| Formula | Theory | Remark | Gravimetric density [g cm⁻³] |
|---|---|---|---|
| amorphous (In2O3)0.307(SnO2)0.34(HfO2)0.301(ZnO)0.052 | ML-r2SCAN+rVV10 | a learned potential made the glass | 7.38 |
| amorphous Hf0.65Y0.35O0.894N0.621 | ML-r2SCAN+rVV10 | a learned potential made the glass | 8.19 |
| amorphous In13Ge47S40 | ML-r2SCAN+rVV10 | a learned potential made the glass | 4.38 |
| Co55Mn24B21 glass | ML-r2SCAN | a learned potential made the glass | 7.65 |
| amorphous In77Sn16W7 oxide | ML-r2SCAN+rVV10 | a learned potential made the glass | 6.90 |
| amorphous (GeO2)0.717(ZnO)0.214(Ga2O3)0.043(La2O3)0.027 | ML-r2SCAN+rVV10 | a learned potential made the glass | 4.59 |
| Co46Zr30Ni24 glass | ML-r2SCAN | a learned potential made the glass | 8.09 |
| amorphous (Ta2O5)0.802(BaO)0.198 | ML-r2SCAN+rVV10 | a learned potential made the glass | 7.37 |
| amorphous (Al2O3)0.664(WO3)0.276(Y2O3)0.06 | ML-r2SCAN+rVV10 | a learned potential made the glass | 4.27 |
| amorphous (Ta2O5)0.418(SiO2)0.582 | ML-r2SCAN+rVV10 | a learned potential made the glass | 5.37 |
| amorphous (SiO2)0.876(B2O3)0.09(La2O3)0.034 | ML-r2SCAN+rVV10 | a learned potential made the glass | 2.44 |
| amorphous Te–Sn–Al–O (21.4 at.% Te, 8.5 at.% Sn, 4.1 at.% Al and 66 at.% O) | ML-r2SCAN+rVV10 | a learned potential made the glass | 5.48 |
| Fe77B18P5 glass | ML-r2SCAN | a learned potential made the glass | 7.23 |
| amorphous Ge32Sb35Se15S18 | ML-r2SCAN+rVV10 | a learned potential made the glass | 5.01 |
| amorphous Y60Si25Zr15 oxide | ML-r2SCAN+rVV10 | a learned potential made the glass | 4.65 |
| amorphous (MgO)0.5(TeO2)0.31(Ta2O5)0.125(Al2O3)0.065 | ML-r2SCAN+rVV10 | a learned potential made the glass | 5.37 |
| amorphous (Ga2O3)0.491(In2O3)0.327(ZnO)0.182 | ML-r2SCAN+rVV10 | a learned potential made the glass | 5.92 |
| amorphous (Al2O3)0.484(ZrO2)0.361(Y2O3)0.107(Sc2O3)0.049 | ML-r2SCAN+rVV10 | a learned potential made the glass | 4.10 |
| amorphous Ge36S52Se12 | ML-r2SCAN+rVV10 | a learned potential made the glass | 3.14 |
| amorphous Al0.64Hf0.19Zr0.17O0.805N0.583 | ML-r2SCAN+rVV10 | a learned potential made the glass | 5.17 |
| amorphous (HfO2)0.718(B2O3)0.244(Na2O)0.038 | ML-r2SCAN+rVV10 | a learned potential made the glass | 6.76 |
| amorphous Ti–Sn–Si–Ga–O (12.9 at.% Ti, 9.5 at.% Sn, 7.2 at.% Si, 4.4 at.% Ga and 65.9 at.% O) | ML-r2SCAN+rVV10 | a learned potential made the glass | 4.44 |
| amorphous Si64Al27Li9 oxide | ML-r2SCAN+rVV10 | a learned potential made the glass | 2.37 |
| amorphous (SiO2)0.63(B2O3)0.198(ZrO2)0.136(Y2O3)0.037 | ML-r2SCAN+rVV10 | a learned potential made the glass | 2.65 |